According to ML-r2SCAN+rVV10, (Ta2O5)0.266(WO3)0.405(MgO)0.329 glass (remark: a learned potential made the glass) has a Young's modulus of 67 GPa.

At the ML-r2SCAN+rVV10 level, amorphous Ge27Te36Se37 (remark: a learned potential made the glass) shows a Young's modulus of 17.5 GPa.

According to ML-r2SCAN+rVV10, In15Ge32Se53 glass (at.%) (remark: a learned potential made the glass) has a Young's modulus of 31.1 GPa.

At the ML-r2SCAN level, Ti72Zr28 glass (at.%) (remark: a learned potential made the glass; the modulus is about 15% above a fully relaxed glass's) shows a Young's modulus of 77 GPa.

According to ML-r2SCAN+rVV10, amorphous Sn52Si25Sc18Ge5 oxide (remark: a learned potential made the glass) has a Young's modulus of 104 GPa.

At the ML-r2SCAN+rVV10 level, amorphous Ta54B24Ge22 oxide (remark: a learned potential made the glass) shows a Young's modulus of 73 GPa.

At the ML-r2SCAN+rVV10 level, (Ta2O5)0.418(ZrO2)0.284(TiO2)0.156(HfO2)0.142 glass (remark: a learned potential made the glass) shows a Young's modulus of 106 GPa.

According to ML-r2SCAN, Ni75Ba25 glass (remark: a learned potential made the glass; the modulus is about 15% above a fully relaxed glass's) has a Young's modulus of 42.6 GPa.